Machine-learning estimates, not calculations

When the Zn$_{\mathrm{Al}}$–Cr$_{\mathrm{i}}$ pair in wurtzite aluminium nitride is calculated with ML-estimated HSE06 hybrid DFT, the pair binding energy (isolated defects minus complex) for n-type limit, E$_F$ = E$_c$ is 0.24 eV.

When the Cu$_{\mathrm{i}}$–O$_{\mathrm{i}}$ pair in 2H-tungsten(IV) selenide is calculated with ML-estimated HSE06 hybrid DFT, the pair binding energy (isolated defects minus complex) for p-type limit, E$_F$ = E$_v$ is 0.2 eV.

We ran surrogate HSE06 hybrid DFT on the Al$_{\mathrm{Si}}$–Ba$_{\mathrm{Si}}$ pair in alpha-quartz silicon(IV) oxide in P3$_2$21 and found that its pair binding energy (isolated defects minus complex) for Al$_{\mathrm{Si}}^{×}$ + Ba$_{\mathrm{Si}}^{••}$ → (Al$_{\mathrm{Si}}$-Ba$_{\mathrm{Si}}$)$^{••}$ is 1.58 eV.

We ran surrogate HSE06 hybrid DFT on Se on P's site next to a vacancy of Ga in zinc-blende GaP in F-43m and found that its pair binding energy (isolated defects minus complex) for Se$_{\mathrm{P}}^{•}$ + Va$_{\mathrm{Ga}}$′′′ → (Se$_{\mathrm{P}}$-Va$_{\mathrm{Ga}}$)′′ is 1.75 eV.

When the K$_{\mathrm{Ga}}$–Na$_{\mathrm{Ga}}$ pair in gallium(III) antimonide-I is calculated with ML-predicted HSE06 hybrid DFT, the pair binding energy (isolated defects minus complex) for neutral defects is 0.73 eV.

When the C$_{\mathrm{La}}$–Mg$_{\mathrm{La}}$ pair in hexagonal lanthanum sesquioxide is calculated with ML-estimated HSE06 hybrid DFT, the pair binding energy (isolated defects minus complex) for C$_{\mathrm{La}}^{•}$ + Mg$_{\mathrm{La}}^{×}$ → (C$_{\mathrm{La}}$-Mg$_{\mathrm{La}}$)$^{•}$ is 0.76 eV.

When the Zr$_{\mathrm{Hf}}$–H$_{\mathrm{i}}$ pair in monoclinic hafnium(IV) oxide is calculated with ML-estimated HSE06 hybrid DFT, the pair binding energy (isolated defects minus complex) for Zr$_{\mathrm{Hf}}^{×}$ + H$_{\mathrm{i}}$′ → (Zr$_{\mathrm{Hf}}$-H$_{\mathrm{i}}$)′ is 0.11 eV.

When a vacancy of W next to interstitial O in 2H-WS2 in P63/mmc is calculated with ML-predicted HSE06 hybrid DFT, the pair binding energy (isolated defects minus complex) for Va$_{\mathrm{W}}$′′ + O$_{\mathrm{i}}^{×}$ → (Va$_{\mathrm{W}}$-O$_{\mathrm{i}}$)′′ is 1.07 eV.

We ran estimated HSE06 hybrid DFT on the Al$_{\mathrm{B}}$–Va$_{\mathrm{As}}$ pair in c-boron monoarsenide and found that its pair binding energy (isolated defects minus complex) for neutral defects is 1.54 eV.

When the K$_{\mathrm{Cd}}$–Zn$_{\mathrm{Cd}}$ pair in zinc-blende cadmium(II) telluride is calculated with ML-predicted HSE06 hybrid DFT, the pair binding energy (isolated defects minus complex) for K$_{\mathrm{Cd}}$′ + Zn$_{\mathrm{Cd}}^{×}$ → (K$_{\mathrm{Cd}}$-Zn$_{\mathrm{Cd}}$)′ is 0.11 eV.

We ran ML-predicted HSE06 hybrid DFT on the Ni$_{\mathrm{Mg}}$–Zr$_{\mathrm{Mg}}$ pair in rock-salt magnesium monoxide and found that its pair binding energy (isolated defects minus complex) for Ni$_{\mathrm{Mg}}$′ + Zr$_{\mathrm{Mg}}^{×}$ → (Ni$_{\mathrm{Mg}}$-Zr$_{\mathrm{Mg}}$)′ is 0.82 eV.

When the Mn$_{\mathrm{Ge}}$–Sn$_{\mathrm{Ge}}$ pair in diamond-cubic germanium is calculated with surrogate HSE06 hybrid DFT, the pair binding energy (isolated defects minus complex) for Mn$_{\mathrm{Ge}}$′ + Sn$_{\mathrm{Ge}}^{×}$ → (Mn$_{\mathrm{Ge}}$-Sn$_{\mathrm{Ge}}$)′ is 0.06 eV.

When the C$_{\mathrm{Al}}$–Cd$_{\mathrm{Al}}$ pair in corundum (aluminum(III) oxide) is calculated with ML-predicted HSE06 hybrid DFT, the pair binding energy (isolated defects minus complex) for C$_{\mathrm{Al}}$′′′ + Cd$_{\mathrm{Al}}$′ + 2 e⁻ → (C$_{\mathrm{Al}}$-Cd$_{\mathrm{Al}}$)′′′′′′ is 1.47 eV.

We ran estimated HSE06 hybrid DFT on Sn on Ga's site next to Ti on In's site in InGaZnO4 in P2/m (an ordered alloy) and found that its pair binding energy (isolated defects minus complex) for Sn$_{\mathrm{Ga}}^{•}$ + Ti$_{\mathrm{In}}^{•}$ → (Sn$_{\mathrm{Ga}}$-Ti$_{\mathrm{In}}$)$^{••}$ is -0.23 eV.

We ran ML-predicted HSE06 hybrid DFT on the S$_{\mathrm{O}}$–Li$_{\mathrm{i}}$ pair in HfZrO$_4$ (hafnium zirconate) in Pc (chemically ordered alloy) and found that its pair binding energy (isolated defects minus complex) for S$_{\mathrm{O}}^{••••••}$ + Li$_{\mathrm{i}}^{•}$ → (S$_{\mathrm{O}}$-Li$_{\mathrm{i}}$)$^{•••••••}$ is -0.62 eV.

We ran surrogate HSE06 hybrid DFT on the C$_{\mathrm{O}}$–Mo$_{\mathrm{Ga}}$ pair in beta-gallium sesquioxide and found that its pair binding energy (isolated defects minus complex) for C$_{\mathrm{O}}^{×}$ + Mo$_{\mathrm{Ga}}^{••}$ → (C$_{\mathrm{O}}$-Mo$_{\mathrm{Ga}}$)$^{••}$ is 0.69 eV.

We ran ML-predicted HSE06 hybrid DFT on the F$_{\mathrm{i}}$–Ga$_{\mathrm{i}}$ pair in wurtzite gallium mononitride and found that its pair binding energy (isolated defects minus complex) for F$_{\mathrm{i}}$′ + Ga$_{\mathrm{i}}^{•}$ → (F$_{\mathrm{i}}$-Ga$_{\mathrm{i}}$)$^{×}$ is 1.11 eV.

When the Ti$_{\mathrm{In}}$–Va$_{\mathrm{P}}$ pair in zinc-blende indium monophosphide in F-43m is calculated with estimated HSE06 hybrid DFT, the pair binding energy (isolated defects minus complex) for Ti$_{\mathrm{In}}^{•}$ + Va$_{\mathrm{P}}^{•}$ → (Ti$_{\mathrm{In}}$-Va$_{\mathrm{P}}$)$^{••}$ is -0.15 eV.

We ran surrogate HSE06 hybrid DFT on the S$_{\mathrm{Si}}$–Na$_{\mathrm{i}}$ pair in diamond cubic elemental silicon and found that its pair binding energy (isolated defects minus complex) for neutral defects is 0.78 eV.

We ran ML-predicted HSE06 hybrid DFT on Fe on Ge's site next to Hf on Ge's site in alpha-quartz GeO2 in P3121 and found that its pair binding energy (isolated defects minus complex) for Fe$_{\mathrm{Ge}}^{•}$ + Hf$_{\mathrm{Ge}}^{•}$ → (Fe$_{\mathrm{Ge}}$-Hf$_{\mathrm{Ge}}$)$^{••}$ is 0.38 eV.

We ran surrogate HSE06 hybrid DFT on a fluorine interstitial paired with a vanadium interstitial in 4H-carborundum and found that its pair binding energy (isolated defects minus complex) for neutral defects is 3.5 eV.

We ran estimated HSE06 hybrid DFT on the Sc$_{\mathrm{Zr}}$–Li$_{\mathrm{i}}$ pair in monoclinic zirconium(IV) oxide and found that its pair binding energy (isolated defects minus complex) for Sc$_{\mathrm{Zr}}$′ + Li$_{\mathrm{i}}^{•}$ → (Sc$_{\mathrm{Zr}}$-Li$_{\mathrm{i}}$)$^{×}$ is 0.48 eV.

When C on B's site next to Li on B's site in h-BN in P63/mmc is calculated with ML-HSE06 hybrid DFT, the pair binding energy (isolated defects minus complex) for p-type limit, E$_F$ = E$_v$ is 0.4 eV.

When O on As's site next to interstitial Cr in zinc-blende GaAs in F-43m is calculated with ML-predicted HSE06 hybrid DFT, the pair binding energy (isolated defects minus complex) for n-type limit, E$_F$ = E$_c$ is 0.91 eV.